Estimates, from a fitted model

# ML-estimated thermal conductivity λ [W/(m K)]; ML-estimated shear modulus [GPa]; ML-estimated Debye temperature Θ_D [K]
Tb2CdS4: 2.62 23.8 240
Cs5ZnBr7: 0.435 6.2 118
MgTi3ZnNiS9: 1.34 33.9 373
EuAg3As3O7: 1.09 23.9 247
KTbTe2: 1.85 18.3 187
Ag2SnHgS4: 0.72 14.6 183
NbCoAs: 6.6 90 390
YbCd2Te2: 1.23 18.9 166
K2Y4Al4W4O25: 2.38 60 448
In2Cu: 108 27.1 227
YZnRu: 13.7 42.4 270
Tl2AgAs3Se6: 0.430 11.6 153
Sc1.95Ho0.05O3: 10.9 89 672
BeSiP2: 65 72 657
Ba2As0.96Bi1.04Se5: 0.484 19.9 190
Sm2Yb2Gd2Si6O21: 3.48 62 470
KSnSe3: 0.92 9.1 153
Ti0.42AsNb0.58: 9.1 83 425
SrZnSi2O6: 2.88 58 512
rhombohedral CuPbSe2 (R-3m): 2.53 15.3 159